Task: estimate the ML-HSE result for the (001) face of monoclinic Tl2Ag2Hf3Se8 (C2/m) (from the bulk band edges).
Answer: E_vac − E_VBM 4.98 eV